According to ML-HSE06 with spin–orbit coupling, In0.1875Al0.8125As0.875Sb0.125/In0.5625Al0.4375P on GaAs(110) (remark: this method failed a lab check) has a conduction-band offset (In₀.₅₆₂₅Al₀.₄₃₇₅P minus In₀.₁₈₇₅Al₀.₈₁₂₅As₀.₈₇₅Sb₀.₁₂₅) of 0.10 eV.
At the ML-HSE06 with spin–orbit coupling level, In0.5Ga0.5P/Hg0.1875Cd0.8125S on In0.0625Al0.9375As(001) (remark: this method failed a lab check) shows a conduction-band offset (Hg₀.₁₈₇₅Cd₀.₈₁₂₅S minus In₀.₅Ga₀.₅P) of -0.87 eV.
According to ML-HSE06 with spin–orbit coupling, In₀.₂₅Al₀.₆₈₇₅Ga₀.₀₆₂₅N/Al₀.₈₁₂₅Ga₀.₁₈₇₅N on a (10−10) AlN substrate (remark: this method failed a lab check) has a conduction-band offset (Al₀.₈₁₂₅Ga₀.₁₈₇₅N minus In₀.₂₅Al₀.₆₈₇₅Ga₀.₀₆₂₅N) of 1.07 eV.
According to ML-HSE06 with spin–orbit coupling, Al₀.₁₂₅Ga₀.₈₇₅P/AlSb on a (001) GaAs substrate (remark: this method failed a lab check) has a conduction-band offset (AlSb minus Al₀.₁₂₅Ga₀.₈₇₅P) of -0.07 eV.
At the ML-HSE06 with spin–orbit coupling level, In0.75Al0.25P/Al0.5625Ga0.4375As on GaAs(001) (remark: this method failed a lab check) shows a conduction-band offset (Al₀.₅₆₂₅Ga₀.₄₃₇₅As minus In₀.₇₅Al₀.₂₅P) of 0.16 eV.
According to ML-HSE06 with spin–orbit coupling, Al₀.₇₅Ga₀.₂₅N/In₀.₃₇₅Al₀.₁₈₇₅Ga₀.₄₃₇₅N on a (10−10) GaN substrate (remark: this method failed a lab check) has a conduction-band offset (In₀.₃₇₅Al₀.₁₈₇₅Ga₀.₄₃₇₅N minus Al₀.₇₅Ga₀.₂₅N) of -1.40 eV.
At the ML-HSE06 with spin–orbit coupling level, In₀.₈₇₅Al₀.₁₂₅As/Zn₀.₈₇₅Cd₀.₁₂₅S₀.₁₂₅Te₀.₈₇₅ on a (001) AlP₀.₃₁₂₅Sb₀.₆₈₇₅ substrate (remark: this method failed a lab check) shows a conduction-band offset (Zn₀.₈₇₅Cd₀.₁₂₅S₀.₁₂₅Te₀.₈₇₅ minus In₀.₈₇₅Al₀.₁₂₅As) of 1.12 eV.
According to ML-HSE06 with spin–orbit coupling, Zn₀.₃₇₅Mg₀.₆₂₅Se₀.₃₇₅Te₀.₆₂₅/Al₀.₈₁₂₅Ga₀.₁₈₇₅As₀.₂₅Sb₀.₇₅ on a (110) InAs substrate (remark: this method failed a lab check) has a conduction-band offset (Al₀.₈₁₂₅Ga₀.₁₈₇₅As₀.₂₅Sb₀.₇₅ minus Zn₀.₃₇₅Mg₀.₆₂₅Se₀.₃₇₅Te₀.₆₂₅) of 0.13 eV.